Estimates for ideal, clean interfaces

Task: estimate the surrogate r2SCAN+rVV10 result for TaB (101) with a Cu (111) overlayer (remark: this method has passed no lab check, and failed one on pairs that react).
Answer: ideal work of separation (W_sep) 3.3 J m⁻²

Task: estimate the surrogate r2SCAN+rVV10 result for I-4 Ni3P(110) on Pa-3 PdAs2(100).
Answer: separation work 1.99 J m⁻²

Task: estimate the surrogate r2SCAN+rVV10 result for a TmAu (111)/RbLaO2 (0001) stack (remark: this method failed a lab check: work of separation).
Answer: separation work 0.42 J m⁻²

Q: What does surrogate r2SCAN+rVV10 give for a TaAs (103)/Ru (0001) stack?
A: The separation work is 3.72 J m⁻².

Task: estimate the surrogate r2SCAN+rVV10 result for Fm-3m Co(100) on P4/nmm NdSF(001) (remark: this method failed a lab check: work of separation).
Answer: separation work 1.84 J m⁻²

Task: estimate the surrogate r2SCAN+rVV10 result for a ZrN (100)/NbAs2 (20-1) stack.
Answer: separation work 2.1 J m⁻²

Task: estimate the surrogate r2SCAN+rVV10 result for a Ru (10-11)/Ta4AlC3 (0001) stack.
Answer: separation work 5.8 J m⁻²

Task: estimate the surrogate r2SCAN+rVV10 result for a TlF (100)/KAuO2 (011) stack.
Answer: separation work 0.33 J m⁻²

Task: estimate the surrogate r2SCAN+rVV10 result for a NiO (100)/tetragonal GeO2 (101) stack.
Answer: separation work 0.78 J m⁻²

Q: What does surrogate r2SCAN+rVV10 give for a PbSe (111)/GaSb (111)A stack?
A: The separation work is 0.7 J m⁻².

Q: What does surrogate r2SCAN+rVV10 give for Fm-3m YSe(100) on Pm-3m BaZrO3(100) (remark: this method failed a lab check: work of separation)?
A: The separation work is 1.29 J m⁻².

Task: estimate the surrogate r2SCAN+rVV10 result for a RuO2 (100)/BaAg2 (011) stack.
Answer: separation work 2.05 J m⁻²

Task: estimate the surrogate r2SCAN+rVV10 result for a Zr3Ge (100)/Mo3Si (100) stack.
Answer: separation work 4.07 J m⁻²

Task: estimate the surrogate r2SCAN+rVV10 result for MoB2 (10−14) with a Sr (111) overlayer (remark: this method has passed no lab check, and failed one on pairs that react).
Answer: ideal work of separation (W_sep) 2.22 J m⁻²

Q: What does surrogate r2SCAN+rVV10 give for an Ag2BaSnS4 (100)/Ba2NF (0001) stack?
A: The separation work is 1.03 J m⁻².

Task: estimate the surrogate r2SCAN+rVV10 result for a KLuS2 (10-11)/NaInS2 (10-14) stack.
Answer: separation work 0.43 J m⁻²

Q: What does surrogate r2SCAN+rVV10 give for a KMgF3 (110)/rhombohedral MoS2 (0001) stack?
A: The separation work is 0.25 J m⁻².

Q: What does surrogate r2SCAN+rVV10 give for a Hf3AlN (021)/SrTl (110) stack?
A: The separation work is 1.98 J m⁻².

Task: estimate the surrogate r2SCAN+rVV10 result for a NdSb (100)/WN (0001) stack.
Answer: separation work 2.98 J m⁻²

Task: estimate the surrogate r2SCAN+rVV10 result for a V5Si3 (101)/InGaAs2 (100) [zincblende (110)] stack (remark: this method failed a lab check: work of separation).
Answer: separation work 2.33 J m⁻²

Q: What does surrogate r2SCAN+rVV10 give for P21/m TaSe3(10-2) on Pnma Pt2Ge3(201)?
A: The separation work is 0.96 J m⁻².

Task: estimate the surrogate r2SCAN+rVV10 result for a Hf2S (0001)/Ca (111) stack.
Answer: separation work 2.54 J m⁻²

Task: estimate the surrogate r2SCAN+rVV10 result for Cmcm Hf3AlN(021) on Im-3m W(110).
Answer: separation work 4.74 J m⁻²

Task: estimate the surrogate r2SCAN+rVV10 result for a Ba2ZnN2 (101)/Ga2AsP (100) [zincblende (110)] stack.
Answer: separation work 0.52 J m⁻²

Task: estimate the surrogate r2SCAN+rVV10 result for a ScAs (100)/Ag3Sn (001) stack.
Answer: separation work 0.92 J m⁻²

Q: What does surrogate r2SCAN+rVV10 give for a Ti3SiC2 (10-12)/LaSe (100) stack?
A: The separation work is 1.61 J m⁻².

Task: estimate the surrogate r2SCAN+rVV10 result for a Mo3B2 (110)/RhTe (10-11) stack.
Answer: separation work 3.62 J m⁻²

Task: estimate the surrogate r2SCAN+rVV10 result for a Ti9Se2 (010)/TiSi2 (010) (Cmcm) stack.
Answer: separation work 3.03 J m⁻²

Task: estimate the surrogate r2SCAN+rVV10 result for a ZrSiS (001)/Ar (110) stack (remark: this method failed a lab check: work of separation).
Answer: separation work 0.16 J m⁻²

Q: What does surrogate r2SCAN+rVV10 give for a LiGa (100)/BiTi8O7 (010) stack?
A: The separation work is 1.29 J m⁻².

Task: estimate the surrogate r2SCAN+rVV10 result for a Co2MnSi (111)/Ta2Ni (211) stack.
Answer: separation work 5.11 J m⁻²

Q: What does surrogate r2SCAN+rVV10 give for a PtSe2 (0001)/SnSe2 (0001) stack (remark: this method failed a lab check: work of separation)?
A: The separation work is 0.37 J m⁻².